InZnAgS3 in Cm, No. 8, Ag(i) migration, ion charge: 1, path: the easiest
functional: ML-r2SCAN+rVV10 on a learned potential's paths
migration barrier: 0.1 eV

La2ZrS5 in Pnma, Zr migration by the vacancy mechanism, charge: 2, path: the easiest
functional: ML-HSE06 on a learned potential's paths
migration barrier: 1.6 eV

InZn2AgS4 in Pmn2_1, No. 31, Zn(i) migration, ion charge: 2, path: the easiest
functional: ML-r2SCAN on a learned potential's paths
migration barrier: 0.7 eV

NbCu3S4 in I-4, No. 82, Cu(i) migration, ion charge: 1, path: the easiest
functional: ML-r2SCAN on a learned potential's paths
migration barrier: 0.2 eV

SnBa3O in Pnma, No. 62, Ba vacancy migration, ion charge: 2, path: the easiest
functional: ML-r2SCAN+rVV10 on a learned potential's paths
migration barrier: 0.5 eV

CaAl3NO2F12 in R-3m, No. 166, F(i) migration, ion charge: -1, path: the easiest
functional: ML-r2SCAN+rVV10 on a learned potential's paths
migration barrier: 0.5 eV

SrHfO3 in Pm-3m, Sr migration by the vacancy mechanism, charge: 2, path: the easiest
functional: ML-r2SCAN on a learned potential's paths
migration barrier: 3.3 eV

Al2NiO4 in I4_1md, No. 109, Ni vacancy migration, ion charge: 2, path: the easiest
functional: ML-HSE06 on a learned potential's paths
migration barrier: 1.2 eV

Sr2SnS4 in I4/mmm, Sr migration by the vacancy mechanism, charge: 2, path: the easiest
functional: ML-r2SCAN+rVV10 on a learned potential's paths
migration barrier: 0.8 eV

B4O3N2 in P2_1/m, No. 11, O vacancy migration, ion charge: -2, path: the easiest
functional: ML-HSE06 on a learned potential's paths
migration barrier: 1.6 eV

ZrPt2Ba3O9 in P6_3/mmc, No. 194, Zr vacancy migration, ion charge: 2, path: the easiest
functional: ML-HSE06 on a learned potential's paths
migration barrier: 3.2 eV

Zr2La31Sr31 in P4_2/m, No. 84, La(i) migration, path: the easiest
functional: ML-r2SCAN on a learned potential's paths
migration barrier: 0.4 eV

Mn2TiGe3 in P-6m2, No. 187, Mn vacancy migration, path: the easiest
functional: ML-r2SCAN on a learned potential's paths
migration barrier: 1.6 eV

KCaAl2F9 in C2221, Al migration by the vacancy mechanism, charge: 1, path: the easiest
functional: ML-HSE06 on a learned potential's paths
migration barrier: 1.6 eV

α-MoZnO4, Zn vacancy migration, ion charge: 2, path: the easiest
functional: ML-r2SCAN on a learned potential's paths
migration barrier: 1.1 eV

HgSe in P3221, Hg migration by the vacancy mechanism, charge: 2, path: the easiest
functional: ML-r2SCAN+rVV10 on a learned potential's paths
migration barrier: 0.6 eV

PbGa3O4 in Pm-3m, Ga migration by the vacancy mechanism, charge: 2, path: the easiest
functional: ML-r2SCAN+rVV10 on a learned potential's paths
migration barrier: 0.9 eV

AlInSiO5 in Pnma, No. 62, Si vacancy migration, ion charge: 2, path: the easiest
functional: ML-HSE06 on a learned potential's paths
migration barrier: 2.5 eV

Ni2Ho2TeSO3 in I-42d, No. 122, Te vacancy migration, ion charge: -2, path: the easiest
functional: ML-r2SCAN on a learned potential's paths
migration barrier: 1.0 eV

ZnGa2S4 in Imma, Ga migration by the vacancy mechanism, charge: 2, path: the easiest
functional: ML-r2SCAN+rVV10 on a learned potential's paths
migration barrier: 0.9 eV

HgBeS2 in Pmc21, Be migration by the vacancy mechanism, charge: 2, path: the easiest
functional: ML-r2SCAN on a learned potential's paths
migration barrier: 1.4 eV

Th2CsAs3 in P6_3/mmc, No. 194, Cs(i) migration, ion charge: 3, path: the easiest
functional: ML-HSE06 on a learned potential's paths
migration barrier: 0.4 eV

InCu2BSe4 in I-4, No. 82, Cu vacancy migration, ion charge: 1, path: the easiest
functional: ML-HSE06 on a learned potential's paths
migration barrier: 0.8 eV

CdMn3Ta2Sc2O12 in P2_1/c, No. 14, Sc vacancy migration, ion charge: 2, path: the easiest
functional: ML-r2SCAN+U on a learned potential's paths
migration barrier: 2.5 eV